Output of a DFT surrogate (not calculations)

Ti(0001) on ZrO2(100) (polar orthorhombic hafnia structure); ML-r²SCAN+rVV10 (remark: this method failed a lab check); ideal work of separation (W$_{sep}$) 3.20 J m-2
crystalline Ta on amorphous HfSiO4; ML-r²SCAN (remark: a learned potential made the glass); unrelaxed interfacial separation energy per unit area 2.56 J m-2
amorphous Ga$_{0.21}$As$_{0.18}$Sb$_{0.15}$Se$_{0.46}$; ML-r²SCAN+D3 (remark: a learned potential made the glass); formation energy -0.33 eV/atom
Ba$_3$SiO (Pnma, orthorhombic), $\mathrm{F_{O}}$ defect; ML-r²SCAN+rVV10 with HSE06 band edges (remark: further charges may be stable); E(0/−) - E$_{VBM}$ 0.73 eV
K$_4$Cu$_2$Te$_2$S (C2/c, monoclinic), $\mathrm{Mg_{Cu}}$ defect; an ML model of the study of a defect (r²SCAN, against HSE06's band edges) (remark: further charges may be stable); formation energy of the defect with the Fermi level at mid-gap, under growth conditions that favour it 1.87 eV
Rb$_2$Tl$_6$GePd$_3$Br$_{18}$(001) surface (P1, triclinic); ML-r²SCAN; ionization potential 6.02 eV
LiMgBN$_2$ (I-4m2, tetragonal); ML-HSE06; estimated energy band gap 3.86 eV
monolayer SnS on ZrSiTe; ML-r²SCAN+rVV10 with HSE06 band edges (remark: this method failed a lab check); Schottky barrier to the conduction band 1.72 eV
CuMgPtO$_4$ (Cmmm, orthorhombic); ML-HSE06; high-frequency dielectric constant 5.11
Cu$_4$CdO$_5$ (I4/m, tetragonal); ML-r²SCAN; r2SCAN electronic dielectric constant 7.38
CaCrF$_6$ (Fm-3m, cubic); ML-r²SCAN+U; hole effective mass 10.0 m₀
Tl$_2$SnP$_2$S$_6$ (P-3m1, trigonal); ML-r²SCAN, quasi-harmonic to first order; r²SCAN orientation-averaged coefficient of linear thermal expansion at 300 K 21.5 10⁻⁶/K
NaBi$_3$O$_8$ (C2/m, monoclinic); ML-HSE06; estimated energy band gap 1.10 eV
half-Heusler DyPtSb, $\mathrm{C_{Sb}}$ defect; ML-r²SCAN with HSE06 band edges (remark: further charges may be stable; 4f levels left out); E(0/−) - E$_{VBM}$ 0.00 eV
Li4W3O8 (R3m); ML-HSE06; estimated energy band gap 2.42 eV
amorphous In$_{0.61}$Zn$_{0.22}$Ta$_{0.14}$Sn$_{0.03}$O$_{1.54}$; ML-r²SCAN+rVV10 (remark: a learned potential made the glass); mass density 6.98 g cm⁻³
ZnSnP$_{14}$ (Pnma, orthorhombic), $\mathrm{S_{P}}$ defect; ML-DD-RSH-CAM (remark: further charges may be stable); E(+/0) - E$_{VBM}$ 1.48 eV
P4/nmm LaOCl(001) on Cmcm Hf3AlN(021); ML-r²SCAN+rVV10 (remark: this method failed a lab check); separation work 0.99 J m-2
Y2Au5Pt5 (Cmmm); ML-r²SCAN+rVV10; estimated energy band gap 0.00 eV
Ru$_2$P contact on β-Ga$_2$O$_3$(100); ML-r²SCAN with HSE06 band edges (remark: this method failed a lab check); Schottky barrier to the conduction band 0.78 eV
fcc Cu, isolated Mg solute atom; ML-r²SCAN; E$_{sol}$ relative to the pure solute element 0.07 eV
monolayer InSe on HfSiS; ML-r²SCAN+rVV10 with HSE06 band edges (remark: this method failed a lab check); Schottky barrier to the conduction band 0.63 eV
CaF$_2$(111) (Fm-3m) with a Ni$_3$Sn$_4$(20-1) (C2/m) overlayer; ML-r²SCAN+rVV10 (remark: this method failed a lab check); separation work 0.40 J m-2
Al$_2$Ge$_2$O$_7$(100) (C2/c) with a GaAs(100) (F-43m) overlayer; ML-r²SCAN+rVV10 (remark: this method failed a lab check); separation work 1.15 J m-2
Mg$_2$PdCu$_3$ (R-3m, rhombohedral); ML-r²SCAN; electron-phonon resistivity at 300 K 6.1 μΩ cm
BiFe$_2$SbO$_8$ (P2, monoclinic), Fe vacancy hopping, ion charge: 2, path: the easiest; ML-HSE06 on a learned potential's paths; diffusion energy barrier 1.95 eV
CsNa$_8$HfInSb$_7$As (P23, cubic); ML-r²SCAN+rVV10; bulk modulus 23.9 GPa
Na$_2$ZnSi$_3$O$_8$ (P2$_1$, monoclinic), temperature: 300; ML-r²SCAN; average LTC at 300 K excluding isotope scattering, from r2SCAN Boltzmann transport calculations 1.95 W/m-K
In$_{0.375}$Al$_{0.625}$As/In$_{0.5}$Al$_{0.5}$As$_{0.75}$Sb$_{0.25}$, strained to GaSb (001); ML-HSE06 + SOC (remark: this method failed a lab check); electron barrier from In$_{0.375}$Al$_{0.625}$As into In$_{0.5}$Al$_{0.5}$As$_{0.75}$Sb$_{0.25}$ -0.08 eV
Zr$_{23}$O$_4$N$_{28}$ (P2/m, monoclinic); ML-r²SCAN; shear modulus G 98 GPa
Nb10Si10Ag2Pt3 (C2/m), (31-1) surface; ML-RPBE; DFT (RPBE) adsorption energy for H* -0.48 eV
BaLa2ZnS5 (I4/mcm), Sc on Ba's site; ML-DD-RSH-CAM (remark: further charges may be stable); E(+/0) - E$_{VBM}$ 2.40 eV